Estimates, from a fitted model

For each compound: ML-estimated volume per atom [Å³]; ML-estimated formation enthalpy [eV atom⁻¹]; ML-estimated bulk modulus [GPa]; ML-estimated Debye temperature Θ_D [kelvins]
Li1 Na1 Pd1 | 17.97 -0.24 38 241
Br4 Cs1 Yb1 | 37.0 -2.14 14 119
Ge3 Ni5 Tm1 | 13.76 -0.54 150 351
In6 Mn2 Sc3 | 20.6 -0.40 80 277
K1 S3 Ta1 | 23.9 -1.27 34 222
Be1 Li2 O4 Ti1 | 9.27 -2.90 100 712
Er1 Li1 Se2 | 22.9 -1.91 45 248
Cr3 Cs4 H3 Lu3 O17 | 16.12 -2.33 39 237
Cl8 O49 Yb6 | 16.45 -0.81 21 213
CdH12C4I4N2O4 | 15.01 -0.53 11 180
Ca1 F1 K1 O3 Si1 | 14.73 -3.27 70 484
Cu8 Li3 Se6 | 16.85 -0.50 58 230
Ho3Mg4Sn4 | 24.8 -0.58 56 277
Mg1 Pt2 | 15.86 -0.60 170 268
Dy1 Pd2 Si2 | 16.73 -0.94 140 328
SrCa3Pr2Sb2O12 | 13.79 -2.99 140 471
Ag2 Li1 Ni3 O12 P3 | 10.87 -1.92 110 461
CsFeC6F3O3 | 17.72 -1.06 17 231
Mo1 Na1 Sb1 Se5 (P2_1/c) | 26.5 -0.52 23 163
Cl1 I1 N1 O6 Rb7 | 25.1 -1.47 21 170
Na5 P3 Rb5 Sb3 Sn2 | 32.5 -0.50 21 190
AgHg2AlS1.2Te2.8 | 28.4 -0.36 44 159
Na2NdBr6 | 32.0 -1.93 17 150
Mn5 Sb4 Se14 Sm2 | 24.4 -0.82 45 210